Learned estimates of DFT results for known or invented materials (not simulated directly).

crystal; space group; method; modulus of elasticity in shear [GPa]
Cu2Ti2O5; C2; ML-r2SCAN; 32.6